{"formula": "ordered Na₀.₅Li₀.₅MnTe₂", "sg": "Pm", "xc": "ML-r2SCAN", "elastic constant C12 [GPa]": 23}
{"formula": "Hf5Np5Se12", "sg": "C2/m", "xc": "ML-r2SCAN+rVV10", "elastic constant C12 [GPa]": 41}
{"formula": "SnMnNi₄", "sg": "F4̄3m", "xc": "ML-r2SCAN", "elastic constant C12 [GPa]": 129}
{"formula": "TiCrAs₂", "sg": "P2₁/m", "xc": "ML-r2SCAN", "elastic constant C12 [GPa]": 56}
{"formula": "UZr3", "sg": "Pm-3m", "xc": "ML-r2SCAN", "elastic constant C12 [GPa]": 63}
{"formula": "Ba₂₆ScO₂₆N", "sg": "I4mm", "xc": "ML-r2SCAN", "elastic constant C12 [GPa]": 44}
{"formula": "Gd3La5O12", "sg": "Ia-3d", "xc": "ML-r2SCAN", "elastic constant C12 [GPa]": 86}
{"formula": "CaRhTi", "sg": "Cmcm", "xc": "ML-r2SCAN", "elastic constant C12 [GPa]": 48}
{"formula": "Y₆Ga₂Zn", "sg": "P6̄2m", "xc": "ML-r2SCAN", "elastic constant C12 [GPa]": 38}
{"formula": "CaIr2Zn3Si2", "sg": "P3m1", "xc": "ML-r2SCAN", "elastic constant C12 [GPa]": 128}
{"formula": "YPdIn₃", "sg": "Pmm2", "xc": "ML-r2SCAN", "elastic constant C12 [GPa]": 57}
{"formula": "Sr₃Ga₃PdPt₆S₂", "sg": "P6̄2m", "xc": "ML-r2SCAN", "elastic constant C12 [GPa]": 84}